Values estimated by a neural network for known or invented materials (not calculations):

## thallium cobalt iodide Tl$_3$CoI$_5$ [I4/mcm]
ML-r2SCAN+rVV10 results
mean electron effective mass: 5.5 electron masses